Estimates, from a fitted model

# ML-estimated melting point [K]; ML-estimated thermal conductivity [W/(m K)]; ML-estimated formation energy [eV/atom]
GaAgP2S6 = 910, 1.6, -0.46
Cs3ErBr6 = 1076, 0.49, -2.2
Cs8ZrO6 = 1011, 0.64, -1.8
CoGa2 = 1082, 35, -0.26
K3BeSbBr2Cl6 = 599, 0.41, -1.6
Eu9Ge4 = 1323, 1.0, -0.68
Y2Co = 1058, 1.9, -0.16
LaSm2 = 1259, 8, -0.04
Na9TaCeO9 = 1277, 2.1, -2.3
ZrS0.684O0.216 = 2129, 11, -2.0
CsCd7Ge3As3P6 = 1078, 1.1, -0.23
LiCdI3 = 650, 0.49, -1.0
In0.7784Al0.1946Te = 985, 0.72, -0.42
IO = 456, 2.2, -0.22
ScAgF4 = 1044, 1.5, -3.2
AsTeCl9 (Ima2, orthorhombic) = 353, 0.70, -0.62
Ce2Ni17 = 1546, 26, -0.21
BaNaPS4 = 1143, 1.2, -1.4
CaMn4B8 = 2029, 16, -0.40
LiLaSiSe4 = 1291, 1.0, -1.4
lithium hafnium chloride (Fm-3m, cubic) = 871, 1.2, -2.1
PbMoS4 = 1068, 1.5, -0.49
Nd4Se3Br6 = 1246, 0.78, -2.2
HCSeN = 369, 2.9, 0.26